Estimated by a model fitted to DFT

According to surrogate HSE06 hybrid DFT, a Sn–Cr defect pair (Sn_Si–Cr_i) in β-Si3N4 (remark: shallow levels aren't counted) has a (0/-1) CTL above the VBM of 3.55 eV.

According to ML-estimated HSE06 hybrid DFT, Ni interstitial migration in ordered zincblende Si0.5Ge0.5 [F-43m, #216] (1+ charge state) has a migration barrier of 0.3 eV.

At the surrogate r2SCAN meta-GGA level, Ag migration by the interstitial mechanism in Sc2O3 [Ia-3] (bixbyite, charge 0) shows a migration barrier of 1.15 eV.

At the ML-r2SCAN meta-GGA level, diffusion of the Zn_Nb-V_Nb complex in bcc Nb [Im-3m, #229] shows a migration barrier of 1.02 eV.

At the estimated HSE06 hybrid DFT level, a Li–vacancy defect pair (LiZr–VO) in monoclinic ZrO2 [P2_1/c, #14] (remark: shallow levels aren't counted) shows a (+1/-1) CTL below the CBM of 3.85 eV.

At the ML-predicted HSE06 hybrid DFT level, Zn on Ga's site next to interstitial C in zinc-blende GaP [F-43m] shows a pairing energy for Zn_Ga′ + C_i^• -> (Zn_Ga–C_i)^× (> 0 is attractive) of 0.82 eV.

According to ML-predicted HSE06 hybrid DFT, Ga on Si's site next to Sr on Si's site in alpha-quartz SiO2 [P3221] has a pairing energy for Ga_Si^× + Sr_Si^• -> (Ga_Si–Sr_Si)^• (> 0 is attractive) of 1.9 eV.

According to ML-predicted HSE06 hybrid DFT, a F–K defect pair (F_i–K_i) in monoclinic HfO2 [P2_1/c, #14] has a pairing energy for F_i′ + K_i^• -> (F_i–K_i)^× (> 0 is attractive) of 0.68 eV.

According to estimated HSE06 hybrid DFT, Mo interstitial migration in diamond-cubic C [Fd-3m, #227] (1+ charge state) has a migration barrier of 2.83 eV.

At the surrogate HSE06 hybrid DFT level, Mg interstitial migration in 3C-SiC [F-43m, #216] (2+ charge state) shows a migration barrier of 2.44 eV.

At the estimated HSE06 hybrid DFT level, a Sb–Co defect pair (Sb_Si–Co_i) in c-Si shows a pairing energy for Sb_Si^• + Co_i^× + e⁻ -> (Sb_Si–Co_i)^× (> 0 is attractive) of 0.06 eV.

According to ML-r2SCAN meta-GGA, F interstitial migration in tetragonal SrTiO3 [I4/mcm, #140] (1+ charge state) has a migration barrier of 1.76 eV.

According to surrogate HSE06 hybrid DFT, Al on La's site next to C on La's site in hexagonal La2O3 [P-3m1] has a pairing energy for Al_La^× + C_La′ -> (Al_La–C_La)′ (> 0 is attractive) of 0.62 eV.

According to ML-estimated HSE06 hybrid DFT, a Na–Sn defect pair (NaIn–SnGa) in monoclinic InGaZnO4 [P2/m, #10] (ordered arrangement of the alloy atoms) has a pairing energy for Na_In′′ + Sn_Ga^• -> (Na_In–Sn_Ga)′ (> 0 is attractive) of 0.69 eV.

At the ML-predicted HSE06 hybrid DFT level, Fe on Al's site next to P on Al's site in θ-Al2O3 [C2/m] shows a pairing energy for Fe_Al′ + P_Al^× -> (Fe_Al–P_Al)′ (> 0 is attractive) of 0.48 eV.

According to ML-predicted HSE06 hybrid DFT, Na on Zn's site next to Sb on Zn's site in zinc-blende ZnS [F-43m] has a pairing energy for Na_Zn′ + Sb_Zn^× -> (Na_Zn–Sb_Zn)′ (> 0 is attractive) of 0.16 eV.